Estimated by a model fitted to DFT

{"formula": "Fd-3m PrPt2(100) on I41/a CaZnF4(001)", "xc": "ML-estimated r2SCAN+rVV10", "remark": "this method failed a lab check: work of separation", "work of separation [J/m²]": 1.7}
{"formula": "NaInSe2(10-14) on top of cubic strontium zirconate (100)", "xc": "ML-estimated r2SCAN+rVV10", "work of separation [J/m²]": 1.2}
{"formula": "Pm-3m Ti3InN(110) on Fd-3m Ge(100)", "xc": "ML-estimated r2SCAN+rVV10", "remark": "this method failed a lab check: work of separation", "work of separation [J/m²]": 4.1}
{"formula": "iron(110)/rock salt-structured titanium nitride (110) interface", "xc": "ML-estimated r2SCAN+rVV10", "remark": "this method has passed no lab check, and failed one on pairs that react", "work of separation [J/m²]": 3.6}